Estimated by a model fitted to DFT

formula  functional  work per unit area to separate the interface into two free surfaces [J/m^2]
diplatinum silicide (100) covered by LaPd3(100)  estimated r2SCAN+rVV10  3.2
Pm-3m LaMg(100) on Fm-3m InTe(111)  estimated r2SCAN+rVV10  2.4
P-6m2 ZrTe(10-10) on Fm-3m Pt(110)  estimated r2SCAN+rVV10  2.3
Ti9Se2(100) covered by Zr2Se(100)  estimated r2SCAN+rVV10  3.2
trititanium aluminide (0001) covered by YPt3(111)  estimated r2SCAN+rVV10  4.7
tantalum dioxide (110) covered by platinum silicide (100)  estimated r2SCAN+rVV10  1.7
F-43m CdS(110) on R-3m RbLuO2(0001)  estimated r2SCAN+rVV10  0.4
NbGa3(101) covered by platinum diselenide (0001)  estimated r2SCAN+rVV10  1.2